Machine-learning estimates, not calculations

surrogate HSE06 run on α-quartz SiO2 in P3221, As on O's site next to interstitial O finished: association energy for p-type limit, EF = Ev (> 0 is attractive) = 4.05 eV
ML-predicted HSE06 run on tetragonal rutile tin dioxide, nearest-neighbor Ti_{Sn}–Sb_{Sn} pair finished: association energy for neutral defects (> 0 is attractive) = 0.08 eV
ML-estimated HSE06 run on gallium arsenide (GaAs), nearest-neighbor Fe_{i}–Mg_{Ga} pair finished: association energy for (Mg_{Ga}-Fe_{i}) (q = -1) formed from Mg_{Ga} (q = -1) + Fe_{i} (q = 0) (> 0 is attractive) = 0.18 eV
ML-estimated HSE06 run on ZnTe in F-43m, C on Te's site next to N on Te's site finished: association energy for EF = Ev + Eg/2 (> 0 is attractive) = -0.51 eV
ML-predicted HSE06 run on monoclinic zirconia, nearest-neighbor V_{O}–Si_{O} pair finished: association energy for (Si_{O}-V_{O}) (q = +2) formed from Si_{O} (q = 0) + V_{O} (q = +2) (> 0 is attractive) = 1.32 eV
ML-estimated HSE06 run on C-type yttrium oxide, nearest-neighbor V_{O}–Zn_{Y} pair finished: association energy for (Zn_{Y}-V_{O}) (q = -2) formed from Zn_{Y} (q = -1) + V_{O} (q = -1) (> 0 is attractive) = 1.1 eV
ML-estimated HSE06 run on molybdenite (molybdenum disulfide) in P6_3/mmc, nearest-neighbor Zr_{Mo}–Na_{Mo} pair finished: association energy for (Na_{Mo}-Zr_{Mo}) (q = -2) formed from Na_{Mo} (q = -1) + Zr_{Mo} (q = -2) + h⁺ (> 0 is attractive) = 0.44 eV
ML-HSE06 run on gallium nitride (GaN), nearest-neighbor Cu_{i}–Ge_{Ga} pair finished: association energy for neutral defects (> 0 is attractive) = 0.88 eV
surrogate HSE06 run on bixbyite In2O3 in Ia-3, P on O's site next to Sn on In's site finished: association energy for neutral defects (> 0 is attractive) = 1.29 eV
estimated HSE06 run on ferroelectric orthorhombic hafnium oxide, vanadium in an interstitial position paired with a W atom occupying a Hf lattice site finished: association energy for n-type limit, EF = Ec (> 0 is attractive) = -0.41 eV
ML-HSE06 run on aluminum nitride (AlN), nearest-neighbor N_{i}–Li_{Al} pair finished: association energy for (Li_{Al}-N_{i}) (q = +1) formed from Li_{Al} (q = 0) + N_{i} (q = +1) (> 0 is attractive) = 2.88 eV
ML-HSE06 run on β-Si3N4 in P63/m, interstitial Be next to interstitial O finished: association energy for neutral defects (> 0 is attractive) = 5.63 eV
surrogate HSE06 run on gallium antimonide (GaSb), nearest-neighbor O_{Sb}–O_{Sb} pair finished: association energy for p-type limit, EF = Ev (> 0 is attractive) = 0.38 eV
ML-predicted HSE06 run on CuAu-I ordered In0.5Ga0.5As in P-4m2, nearest-neighbor Ni_{i}–Zn_{Ga} pair, an ordered alloy finished: association energy for n-type limit, EF = Ec (> 0 is attractive) = 0.19 eV
estimated HSE06 run on alpha-alumina, nearest-neighbor P_{Al}–C_{Al} pair finished: association energy for (C_{Al}-P_{Al}) (q = -5) formed from C_{Al} (q = -3) + P_{Al} (q = -2) (> 0 is attractive) = 2.08 eV
ML-estimated HSE06 run on tetragonal germanium dioxide, nearest-neighbor H_{i}–Cd_{Ge} pair finished: association energy for neutral defects (> 0 is attractive) = 3.85 eV
ML-predicted HSE06 run on gallium phosphide (GaP), nearest-neighbor Nb_{Ga}–Li_{Ga} pair finished: association energy for (Li_{Ga}-Nb_{Ga}) (q = -1) formed from Li_{Ga} (q = -2) + Nb_{Ga} (q = +1) (> 0 is attractive) = 0.85 eV
ML-predicted HSE06 run on cubic calcium fluoride, nearest-neighbor V_{Ca}–C_{F} pair finished: association energy for neutral defects (> 0 is attractive) = 8.8 eV
ML-HSE06 run on indium phosphide (InP), nearest-neighbor P_{i}–As_{In} pair finished: association energy for n-type limit, EF = Ec (> 0 is attractive) = 1.47 eV
ML-estimated HSE06 run on zinc oxide (ZnO), nearest-neighbor N_{O}–C_{Zn} pair finished: association energy for (C_{Zn}-N_{O}) (q = +4) formed from C_{Zn} (q = +2) + N_{O} (q = +2) (> 0 is attractive) = 1.25 eV
surrogate HSE06 run on cubic boron arsenide, nearest-neighbor N_{i}–La_{B} pair finished: association energy for (La_{B}-N_{i}) (q = 0) formed from La_{B} (q = 0) + N_{i} (q = 0) (> 0 is attractive) = 0.33 eV
estimated HSE06 run on β-silicon carbide, nearest-neighbor P_{C}–Ga_{C} pair finished: association energy for (Ga_{C}-P_{C}) (q = +1) formed from Ga_{C} (q = 0) + P_{C} (q = +1) (> 0 is attractive) = 0.13 eV
ML-predicted HSE06 run on magnesium oxide (MgO), nearest-neighbor Se_{O}–Al_{Mg} pair finished: association energy for (Al_{Mg}-Se_{O}) (q = -1) formed from Al_{Mg} (q = +1) + Se_{O} (q = 0) + 2 e⁻ (> 0 is attractive) = 0.32 eV
ML-estimated HSE06 run on zircon (ZrSiO4), nearest-neighbor Be_{i}–K_{Zr} pair finished: association energy for (K_{Zr}-Be_{i}) (q = 0) formed from K_{Zr} (q = -2) + Be_{i} (q = +2) (> 0 is attractive) = 2.35 eV
ML-estimated HSE06 run on rutile titanium dioxide in P4_2/mnm, nearest-neighbor Sr_{Ti}–C_{O} pair finished: association energy for (C_{O}-Sr_{Ti}) (q = -1) formed from C_{O} (q = +1) + Sr_{Ti} (q = -2) (> 0 is attractive) = 0.4 eV
ML-estimated HSE06 run on zinc-blende Si0.5Ge0.5, nearest-neighbor Na_{Si}–As_{Ge} pair, an ordered alloy finished: association energy for p-type limit, EF = Ev (> 0 is attractive) = 0.91 eV
ML-HSE06 run on ordered Hf0.5Zr0.5O2 in Pc, nearest-neighbor W_{Hf}–Ta_{Hf} pair, an ordered alloy finished: association energy for (Ta_{Hf}-W_{Hf}) (q = -2) formed from Ta_{Hf} (q = 0) + W_{Hf} (q = -2) (> 0 is attractive) = 0.46 eV
surrogate HSE06 run on silicon (Si), nearest-neighbor Ni_{i}–S_{Si} pair finished: association energy for neutral defects (> 0 is attractive) = 0.43 eV
ML-estimated HSE06 run on BN in F-43m, Ni on B's site next to S on N's site finished: association energy for (Ni_{B}-S_{N}) (q = -1) formed from Ni_{B} (q = -2) + S_{N} (q = +1) (> 0 is attractive) = 2.31 eV
ML-predicted HSE06 run on IGZO (InGaZnO4) in P2/m, nearest-neighbor V_{Zn}–Ti_{In} pair, an ordered alloy finished: association energy for neutral defects (> 0 is attractive) = 2.33 eV
estimated HSE06 run on 2H-tungsten diselenide, nearest-neighbor C_{i}–In_{W} pair finished: association energy for neutral defects (> 0 is attractive) = 2.97 eV
ML-HSE06 run on β-gallium oxide, nearest-neighbor Se_{O}–Cl_{O} pair finished: association energy for (Cl_{O}-Se_{O}) (q = +1) formed from Cl_{O} (q = +1) + Se_{O} (q = 0) (> 0 is attractive) = 0.04 eV